Calculated results with some random noise added

Calculations on the Ca_Hf–Nb_Hf pair in monoclinic hafnium dioxide with approximate DFT-HSE06 yield a pair binding energy (energy cost of separating the pair) for Ca_Hf (q = -2) + Nb_Hf (q = +1) → (Ca_Hf-Nb_Hf) (q = -1) of 0.49 eV. With approximate DFT-HSE06, we obtain for Zr migration by the interstitial mechanism in BeO (P63mc) (wurtzite, charge +2) (remark: If the spin changes on the way, to 2 unpaired electrons, the barrier in r2SCAN could be as low as 1.98 eV) an E_mig within the (0 0 1) plane of 1.49 eV. With approximate DFT-HSE06, we obtain for the Be_Si–H_i pair in 4H-carborundum a pair binding energy (energy cost of separating the pair) for neutral pair from neutral constituents of 4.82 eV. With approximate DFT-HSE06, we obtain for Al on Ga's site next to As on N's site in wurtzite GaN (P63mc) a transition level ε(1+/0) measured down from the CBM of 2.99 eV. Calculations on migration of the boron interstitial in rock-salt titanium(IV) carbide (#225) with approximate DFT-r2SCAN yield a migration barrier for 3D percolation of 1.2 eV. With approximate DFT-r2SCAN, we obtain for vacancy-mediated vanadium diffusion on the titanium sublattice in C54 titanium disilicide (#70) a migration energy along [0 1 1] of 4.18 eV. With approximate DFT-r2SCAN, we obtain for migration of the gold interstitial in α-quartz germanium oxide (#152) (charge state +1) a migration energy along [0 0 1] of 0.88 eV. With approximate DFT-HSE06, we obtain for the Sn_Si–Fe_i pair in c-elemental silicon a pair binding energy (energy cost of separating the pair) for E_F = E_v + E_g/2 of 0 eV. Calculations on vacancy-mediated zinc diffusion on the platinum sublattice in fcc platinum (#225) with approximate DFT-r2SCAN yield a migration barrier for 3D percolation of 1.13 eV. With approximate DFT-HSE06, we obtain for the Al_Y–V_O pair in cubic yttrium(III) oxide a pair binding energy (energy cost of separating the pair) for neutral pair from neutral constituents of 0.69 eV. Calculations on the Ge_In–Ge_In pair in bixbyite indium sesquioxide (#206) with approximate DFT-HSE06 yield a pair binding energy (energy cost of separating the pair) for Ge_In (q = +1) + Ge_In (q = +1) → (Ge_In-Ge_In) (q = +2) of -0.46 eV. With approximate DFT-HSE06, we obtain for the Ge_C–N_C pair in cubic diamond (carbon) a transition level ε(0/1−) measured down from the CBM of 0.92 eV. With approximate DFT-r2SCAN, we obtain for vacancy-mediated silicon diffusion on the gallium sublattice in zinc-blende gallium monoarsenide (#216) (charge state -2) a migration barrier for 3D percolation of 2.48 eV. With approximate DFT-HSE06, we obtain for Ca on Al's site next to a vacancy of Al in alpha-Al2O3 (R-3c) (remark: Ca_Al–v_Al(+1) can rearrange into a lower defect; a lower state of Ca_Al–v_Al(+1) may be missing; Ca_Al–v_Al(0) can rearrange into a lower defect; Ca_Al–v_Al can rearrange into a lower defect) a transition level ε(1+/0) measured from the VBM of 1.3 eV. With approximate DFT-HSE06, we obtain for the Si_Sc–H_i pair in C-type scandium(III) oxide a pair binding energy (energy cost of separating the pair) for Fermi level at the host's own trapped hole's level of 0.07 eV. With approximate DFT-HSE06, we obtain for the As_Si–F_O pair in α-quartz silicon(IV) oxide (remark: the host may rearrange around F_O(0)) a pair binding energy (energy cost of separating the pair) for neutral pair from neutral constituents of 5.91 eV. Calculations on O on N's site next to Si on N's site in beta-Si3N4 (P63/m) with approximate DFT-HSE06 yield a transition level ε(2+/0) measured from the VBM of 2.51 eV. With approximate DFT-HSE06, we obtain for the F_O–V_Sr pair in tetragonal strontium titanium oxide (remark: sensitive to the host's soft mode; the perfect host can distort, which the reference lacks; the host may rearrange around F_O–v_Sr(+2); a lower state of F_O–v_Sr(+2) may be missing) a transition level ε(2+/1−) measured from the VBM of 1.15 eV. With approximate DFT-HSE06, we obtain for migration of the nitrogen interstitial in garnet Y3Al5O12 (#230) (charge state +3) a migration barrier for 3D percolation of 1.29 eV. Calculations on the P_Si–Y_Zr pair in zircon-type ZrSiO4 with approximate DFT-HSE06 yield a pair binding energy (energy cost of separating the pair) for neutral pair from neutral constituents of 5.76 eV. With approximate DFT-HSE06, we obtain for F on S's site next to Se on S's site in 2H-MoS2 (P63/mmc) a pair binding energy (energy cost of separating the pair) for F_S (q = +1) + Se_S (q = 0) → (F_S-Se_S) (q = +1) of -0.26 eV. With approximate DFT-HSE06, we obtain for the Ga_Al–H_i pair in 2H-aluminium nitride a pair binding energy (energy cost of separating the pair) for E_F = E_v + E_g/2 of -0.26 eV. Calculations on the Ga_Ge–F_i pair in diamond-cubic germanium with approximate DFT-HSE06 yield a pair binding energy (energy cost of separating the pair) for neutral pair from neutral constituents of 0.8 eV. Calculations on the Ag_Cd defect in zinc-blende cadmium(II) telluride with approximate DFT-HSE06 yield a transition level ε(0/1−) measured from the VBM of 0.05 eV.